Estimates for ideal, clean interfaces

ML-predicted r²SCAN+rVV10 run on P-31m Ta2N(0001)/P-31m PbSb2O6(11-20) junction (remark: this method failed a lab check: work of separation) finished: work of interfacial separation = 4.9 J m-2
ML-predicted r²SCAN+rVV10 run on Cmcm InI(001)/C2/m ZnV2O6(001) junction finished: work of interfacial separation = 0.4 J m-2
ML-predicted r²SCAN+rVV10 run on P63/mmc Ti2AlN(0001)/Pm-3m VRh3(110) junction finished: work of interfacial separation = 5.5 J m-2
ML-predicted r²SCAN+rVV10 run on Pm-3m Cu3Au(110)/Pm-3m VRh3(111) junction finished: work of interfacial separation = 3.5 J m-2
ML-predicted r²SCAN+rVV10 run on Pnma CoB(110)/Cmcm Y3Ge4(001) junction finished: work of interfacial separation = 3.1 J m-2
ML-predicted r²SCAN+rVV10 run on Pnma Ir2Si(010) on Fm-3m Rh(110) finished: work of interfacial separation = 4.6 J m-2
ML-predicted r²SCAN+rVV10 run on P21/m PbTi3O7(001) on Ibam Ba2ZnAs2(110) finished: work of interfacial separation = 0.9 J m-2
ML-predicted r²SCAN+rVV10 run on Pm-3m FeCo(110)/P-3m1 SnSe2(0001) junction (remark: this method failed a lab check: work of separation) finished: work of interfacial separation = 2.4 J m-2